Estimated by a model fitted to DFT

## alpha-Al2O3 [R-3c], Zn on Al's site next to interstitial Fe
estimated HSE06 results
remark: shallow levels aren't counted
transition level ε(+/2+) measured from the VBM: 2.09 eV

## 4H-carborundum, H–Pt defect pair (H_Si–Pt_Si)
ML-estimated HSE06 results
remark: shallow levels aren't counted
transition level ε(2-/-) measured from the VBM: 1.72 eV

## zinc blende gallium(III) arsenide [F-43m], Cu–Mn defect pair (Cu_Ga–Mn_Ga)
ML-predicted HSE06 results
remark: shallow levels aren't counted
transition level ε(2-/-) measured from the VBM: 0.57 eV

## wurtzite aluminium nitride [P63mc], C–Zn defect pair (C_N–Zn_Al)
estimated HSE06 results
remark: shallow levels aren't counted
transition level ε(2+/3+) measured from the VBM: 0.95 eV

## α-gallium(III) nitride, O–Cl defect pair (O_N–Cl_i)
ML-estimated HSE06 results
remark: shallow levels aren't counted
transition level ε(+/2+) measured from the VBM: 1.6 eV

## diamond cubic elemental silicon, Na–F defect pair (Na_Si–F_i)
surrogate HSE06 results
remark: shallow levels aren't counted
transition level ε(0/+) measured from the VBM: 0.32 eV

## hafnium zirconate [Pc], Cu–N defect pair (Cu_i–N_i), atomically ordered alloy
ML-HSE06 results
remark: shallow levels aren't counted
transition level ε(0/+) measured from the VBM: 2.52 eV

## CuAu-I ordered InGaAs2, Ba–Te defect pair (Ba_Ga–Te_As), atomically ordered alloy
ML-HSE06 results
remark: shallow levels aren't counted
transition level ε(0/+) measured from the VBM: 0.02 eV

## β-gallia [C2/m], Ge–Na defect pair (Ge_Ga–Na_Ga)
surrogate HSE06 results
remark: shallow levels aren't counted
transition level ε(-/0) measured from the VBM: 1.03 eV

## β-trisilicon tetranitride, C–Re defect pair (C_N–Re_Si)
ML-HSE06 results
remark: shallow levels aren't counted
transition level ε(-/0) measured from the VBM: 4.01 eV

## disilicon dinitride oxide [Cmc21], Ga–Na defect pair (Ga_Si–Na_Si)
surrogate HSE06 results
remark: shallow levels aren't counted
transition level ε(4-/3-) measured from the VBM: 3.93 eV

## bixbyite In2O3 [Ia-3], interstitial F next to interstitial Ni
estimated HSE06 results
remark: shallow levels aren't counted
transition level ε(0/+) measured from the VBM: 2.43 eV